Crystal & Theory & Remark & Static relative permittivity \\
\hline
Te-As-Sb-Ga glass (26 at.% As, 18 at.% Sb and 12 at.% Ga, balance Te) & ML-r2SCAN meta-GGA & a learned potential made the glass & 29 \\
gallium zinc germanium oxide glass (Ga₀.₅₁Zn₀.₄₂Ge₀.₀₇O₁.₃₂₅) & ML-r2SCAN meta-GGA & a learned potential made the glass & 12 \\
Se-S-Ge glass (34 at.% S and 20 at.% Ge, balance Se) & ML-r2SCAN meta-GGA & a learned potential made the glass & 6.5 \\
amorphous Si49Mg26La25 oxynitride with 30% N & ML-r2SCAN meta-GGA & a learned potential made the glass & 13 \\
indium lanthanum magnesium oxide glass (In₀.₆₃La₀.₂₉Mg₀.₀₈O₁.₄₆) & ML-r2SCAN meta-GGA & a learned potential made the glass & 18 \\
tellurium magnesium gallium oxide glass (Te₀.₇₁Mg₀.₂₂Ga₀.₀₇O₁.₇₄₅) & ML-r2SCAN meta-GGA & a learned potential made the glass & 17 \\
amorphous Ge60Hf20Sn20 oxide & ML-r2SCAN meta-GGA & a learned potential made the glass & 10 \\
amorphous Zr50Al37Si13 oxide & ML-r2SCAN meta-GGA & a learned potential made the glass & 15 \\
amorphous Si42As24Se34 & ML-r2SCAN meta-GGA & a learned potential made the glass & 9 \\
amorphous B50Ni44Al6 oxynitride with 44% N & ML-r2SCAN meta-GGA & a learned potential made the glass & 8 \\
titanium silicon zinc oxide glass (Ti₀.₄₉Si₀.₃Zn₀.₂₁O₁.₇₉) & ML-r2SCAN meta-GGA & a learned potential made the glass & 14 \\
silicon boron aluminum lithium oxide glass (Si₀.₅₇B₀.₂₁Al₀.₁₄Li₀.₀₈O₁.₇₀₅) & ML-r2SCAN meta-GGA & a learned potential made the glass & 4.4 \\
In-Zn-Si-O glass (cation ratio In:Zn:Si = 83:12:5) & ML-r2SCAN meta-GGA & a learned potential made the glass & 15 \\
silicon lanthanum tellurium aluminum oxide glass (Si₀.₃₇La₀.₂₉Te₀.₂₁Al₀.₁₃O₁.₇₉) & ML-r2SCAN meta-GGA & a learned potential made the glass & 12 \\
hafnium zirconium yttrium titanium oxide glass (Hf₀.₃₄Zr₀.₃₁Y₀.₂₄Ti₀.₁₁O₁.₈₈) & ML-r2SCAN meta-GGA & a learned potential made the glass & 21 \\
lanthanum silicon oxide glass (La₀.₇₄Si₀.₂₆O₁.₆₃) & ML-r2SCAN meta-GGA & a learned potential made the glass & 20 \\
Sr-Hf-O glass (cation ratio Sr:Hf = 86:14) & ML-r2SCAN meta-GGA & a learned potential made the glass & 14 \\
Se-Sn-In glass (30 at.% Sn and 29 at.% In, balance Se) & ML-r2SCAN meta-GGA & a learned potential made the glass & 32 \\
aluminum hafnium titanium oxide glass (Al₀.₄₈Hf₀.₂₇Ti₀.₂₅O₁.₇₆) & ML-r2SCAN meta-GGA & a learned potential made the glass & 16 \\
amorphous Si85Zn15 oxide & ML-r2SCAN meta-GGA & a learned potential made the glass & 4.6 \\
Ge-Zr-In glass (38 at.% Zr and 2 at.% In, balance Ge) & ML-r2SCAN meta-GGA & a learned potential made the glass & 20 \\
Ti-Nb-Hf-O glass (cation ratio Ti:Nb:Hf = 78:17:5) & ML-r2SCAN meta-GGA & a learned potential made the glass & 30 \\
amorphous In53Mo47 oxynitride with 65% N & ML-r2SCAN meta-GGA & a learned potential made the glass & 23 \\
As-Ge-P glass (39 at.% Ge and 6 at.% P, balance As) & ML-r2SCAN meta-GGA & a learned potential made the glass & 20 \\